According to ML-r2SCAN meta-GGA, melt-quenched amorphous Si0.85Ti0.1Al0.05O1.18N0.53 (remark: a learned potential made the glass) has a formation energy of -2.3 eV/atom. According to ML-r2SCAN meta-GGA, melt-quenched amorphous Al2O3-GeO2 (molar ratio 60:40) (remark: a learned potential made the glass) has a formation energy of -2.8 eV/atom. At the ML-r²SCAN+D3 level, melt-quenched amorphous Se84Al9Ge7 (remark: a learned potential made the glass) shows a formation energy of -0.1 eV/atom. According to ML-r2SCAN meta-GGA, amorphous Sr74Ge26 oxynitride with 39% N (remark: a learned potential made the glass) has a formation energy of -2.0 eV/atom. At the ML-r²SCAN+D3 level, melt-quenched amorphous Se63Ga16Si14Sb7 (remark: a learned potential made the glass) shows a formation energy of -0.4 eV/atom. According to ML-r2SCAN meta-GGA, melt-quenched amorphous Si0.57La0.35Sr0.05Y0.03O1.24N0.35 (remark: a learned potential made the glass) has a formation energy of -2.8 eV/atom. At the ML-r2SCAN meta-GGA level, melt-quenched amorphous SiO2-La2O3-TiO2 (molar ratio 70.1:14.9:14.9) (remark: a learned potential made the glass) shows a formation energy of -3.2 eV/atom. According to ML-r²SCAN+D3, amorphous Si7Sb8As5Te80 (remark: a learned potential made the glass) has a formation energy of 0.1 eV/atom. At the ML-r²SCAN+D3 level, melt-quenched amorphous Te84Sb13Si3 (remark: a learned potential made the glass) shows a formation energy of 0.1 eV/atom. According to ML-r²SCAN+D3, melt-quenched amorphous As49Te40Ge6S5 (remark: a learned potential made the glass) has a formation energy of 0.1 eV/atom. According to ML-r2SCAN meta-GGA, amorphous Si71Al29 oxynitride with 14% N (remark: a learned potential made the glass) has a formation energy of -2.6 eV/atom. At the ML-r2SCAN meta-GGA level, melt-quenched amorphous Ga0.96Mg0.04O0.85N0.42 (remark: a learned potential made the glass) shows a formation energy of -1.7 eV/atom. At the ML-r2SCAN meta-GGA level, melt-quenched amorphous Al0.51Si0.49O0.91N0.56 (remark: a learned potential made the glass) shows a formation energy of -2.2 eV/atom. At the ML-r²SCAN+D3 level, melt-quenched amorphous Ge49Se45Te6 (remark: a learned potential made the glass) shows a formation energy of -0.1 eV/atom. According to ML-r2SCAN meta-GGA, melt-quenched amorphous Si0.8Mg0.2O1.64N0.1 (remark: a learned potential made the glass) has a formation energy of -2.8 eV/atom. At the ML-r²SCAN+D3 level, melt-quenched amorphous Ge54Te25Ga12Sb9 (remark: a learned potential made the glass) shows a formation energy of 0.0 eV/atom.